{"compound": "trigonal As2 K1 O8 Pa1", "space_group": "P-3m1", "method": "ML-r2SCAN shifted to the HSE06 gap", "threshold energy for direct absorption of 1 per micrometer [eV]": 5.1}
{"compound": "triclinic Li1 Sn1 Te2", "space_group": "P-1", "method": "ML-r2SCAN+rVV10 shifted to the HSE06 gap", "threshold energy for direct absorption of 1 per micrometer [eV]": 1.4}
{"compound": "tetragonal Ag12 N4 O12 S3 Se1", "space_group": "I-4", "method": "ML-r2SCAN shifted to the HSE06 gap", "threshold energy for direct absorption of 1 per micrometer [eV]": 2.3}
{"compound": "rhombohedral Ag2 Bi2 O6 Pd1", "space_group": "R3", "method": "ML-r2SCAN shifted to the HSE06 gap", "threshold energy for direct absorption of 1 per micrometer [eV]": 1.8}
{"compound": "triclinic C14H18Hf4O4", "space_group": "P-1", "method": "ML-r2SCAN+rVV10 shifted to the HSE06 gap", "threshold energy for direct absorption of 1 per micrometer [eV]": 3.8}
{"compound": "LiPuGaNiF10", "space_group": "P-4", "method": "ML-r2SCAN shifted to the HSE06 gap", "threshold energy for direct absorption of 1 per micrometer [eV]": 3.6}
{"compound": "triclinic Cu2 F2 Fe1 O8 P2 V1", "space_group": "P-1", "method": "ML-r2SCAN+U shifted to the HSE06 gap", "threshold energy for direct absorption of 1 per micrometer [eV]": 2.1}
{"compound": "CsAg3Cl4", "space_group": "I-42m", "method": "ML-r2SCAN+rVV10 shifted to the HSE06 gap", "threshold energy for direct absorption of 1 per micrometer [eV]": 3.6}